Machine-learning estimates, not calculations

Within ML-DFT-HSE06, the Sb–Zn complex (Sb(Si)–Zn(Si)) in diamond cubic Si in Fd3̄m is found to have a binding energy E_b (energy cost of separating the pair) for E_F at midgap of 1.14 eV.

Within ML-estimated DFT-HSE06, the Li–Re complex (Li(Zn)–Re(Zn)) in zincite (ZnO) is found to have a binding energy E_b (energy cost of separating the pair) for Li(Zn)[1-] + Re(Zn)[2+] -> (Li(Zn)-Re(Zn))[1+] of 1.04 eV.

The Sc–Ta complex (Sc(Zr)–Ta(Zr)) in ordered Hf₀.₅Zr₀.₅O₂ in Pc (ordered mixed crystal) was studied in estimated DFT-HSE06, where its binding energy E_b (energy cost of separating the pair) for neutral defects equals 4.2 eV.

A complex of substitutional O and the vanadium interstitial in C in Fd3̄m was studied in ML-predicted DFT-HSE06, where its binding energy E_b (energy cost of separating the pair) for O(C)[1-] + vanadiumᵢ[0] -> (O(C)-vanadiumᵢ)[1-] equals 5.53 eV.

The Ga–Ge complex (Ga(Zn)–Ge(Zn)) in InGaZnO₄ in P2/m (ordered mixed crystal) was studied in surrogate DFT-HSE06, where its binding energy E_b (energy cost of separating the pair) for Ga(Zn)[1+] + Ge(Zn)[2+] -> (Ga(Zn)-Ge(Zn))[3+] equals -0.71 eV.

The Ti–Zr complex (Ti(W)–Zr(W)) in 2H-WS₂ in P6₃/mmc was studied in surrogate DFT-HSE06, where its binding energy E_b (energy cost of separating the pair) for Ti(W)[1-] + Zr(W)[2-] -> (Ti(W)-Zr(W))[3-] equals -0.92 eV.

The N–Sc complex (N(O)–Sc(Hf)) in monoclinic HfO₂ in P2₁/c was studied in ML-DFT-HSE06, where its binding energy E_b (energy cost of separating the pair) for N(O)[1-] + Sc(Hf)[1-] -> (N(O)-Sc(Hf))[2-] equals -0.4 eV.

Within ML-predicted DFT-HSE06, the Cu–Ta complex (Cu(Ga)–Ta(Ga)) in cubic GaAs is found to have a binding energy E_b (energy cost of separating the pair) for neutral defects of 2.06 eV.